Approximate values from a learned model for possibly hypothetical materials (not first-principles results)

We ran ML-r2SCAN on As-doped Cu at 500 K and found that its free energy change per solute atom on segregation from the bulk to grain boundaries is -0.62 eV.

When N-doped Pd at 600 K is calculated with ML-r2SCAN, the free energy change per solute atom on segregation from the bulk to grain boundaries is -0.36 eV.

We ran ML-r2SCAN on Sn-doped Mo at 600 K and found that its free energy change per solute atom on segregation from the bulk to grain boundaries is -0.92 eV.

We ran ML-r2SCAN on Ba-doped Au at 400 K and found that its free energy change per solute atom on segregation from the bulk to grain boundaries is -1.71 eV.

When Sr in Rh at 550 K is calculated with ML-r2SCAN, the free energy change per solute atom on segregation from the bulk to grain boundaries is -1.85 eV.

When Tc in Ag at 500 K is calculated with ML-r2SCAN, the free energy change per solute atom on segregation from the bulk to grain boundaries is -0.04 eV.

When Hf-doped Pt at 750 K is calculated with ML-r2SCAN, the free energy change per solute atom on segregation from the bulk to grain boundaries is -0.03 eV.

When Pd-doped Au at 550 K is calculated with ML-r2SCAN, the free energy change per solute atom on segregation from the bulk to grain boundaries is -0.06 eV.

We ran ML-r2SCAN on Br-doped Ag at 600 K and found that its free energy change per solute atom on segregation from the bulk to grain boundaries is -0.53 eV.

We ran ML-r2SCAN on H-doped Al at 400 K and found that its free energy change per solute atom on segregation from the bulk to grain boundaries is -0.23 eV.

When Re-doped Ni at 500 K is calculated with ML-r2SCAN, the free energy change per solute atom on segregation from the bulk to grain boundaries is -0.15 eV.

We ran ML-r2SCAN on Ca-doped Mo at 900 K and found that its free energy change per solute atom on segregation from the bulk to grain boundaries is -1.43 eV.